Surrogate-model predictions

estimated r2SCAN predicts that Geᵢ migration in zinc-blende ZnS (charge state +2) has a migration barrier of 1 eV.
estimated r2SCAN gives Crᵢ migration in gallium(III) nitride (charge state +2) a migration barrier of 1.56 eV.
ML-predicted HSE06 predicts that the In–vacancy pair moving on the Si sublattice in silicon (charge state +1) has a migration barrier of 2.2 eV.
estimated r2SCAN gives Fe migration by the interstitial mechanism in Si2N2O [Cmc21] (orthorhombic, charge +1) a migration barrier of 0.46 eV.
surrogate r2SCAN gives W migration by the interstitial mechanism in Al2O3 [C2/m] (θ-phase, charge +6) a migration barrier of 2.6 eV.
ML-estimated HSE06 gives Mn migration by the interstitial mechanism in Ge [Fd-3m] (diamond-cubic, charge +2) a migration barrier of 0.54 eV.
ML-predicted r2SCAN gives W migration by the vacancy mechanism in GeO2 [P42/mnm] (rutile, on Ge's site, paired with a vacancy of Ge, charge -2) a migration barrier of 3.56 eV.
surrogate r2SCAN gives the Zn–vacancy pair moving on the C sublattice in 4H-silicon carbide (charge state -2) a migration barrier of 4.11 eV.
estimated r2SCAN predicts that Brᵢ migration in rutile stannic oxide (charge state +1) has a migration barrier of 0.53 eV.
ML-r2SCAN predicts that the Sn–vacancy pair moving on the Au sublattice in gold has a migration barrier of 0.53 eV.
ML-r2SCAN predicts that the P–vacancy pair moving on the Zn sublattice in zinc(II) selenide (charge state -1) has a migration barrier of 2.11 eV.
ML-r2SCAN predicts that Siᵢ migration in fluorite-type calcium fluoride (charge state -2) has a migration barrier of 0.92 eV.
estimated r2SCAN predicts that Fᵢ migration in fluorite-type nickel disilicide has a migration barrier of 0.64 eV.
surrogate r2SCAN gives Brᵢ migration in garnet Y₃Al₅O₁₂ (charge state +1) a migration barrier of 1.09 eV.
ML-predicted HSE06 predicts that Iᵢ migration in bixbyite indium(III) oxide (charge state +1) has a migration barrier of 1.23 eV.
ML-estimated r2SCAN predicts that Sn migration by the interstitial mechanism in CdTe [F-43m] (zinc-blende, charge +2) has a migration barrier of 0.9 eV.
ML-r2SCAN predicts that the Au–vacancy pair moving on the C sublattice in diamond-cubic carbon (charge state 0) has a migration barrier of 8.03 eV.
ML-predicted r2SCAN gives Au migration by the interstitial mechanism in Cu2O [Pn-3m] (cuprite, charge +1) a migration barrier of 0.52 eV.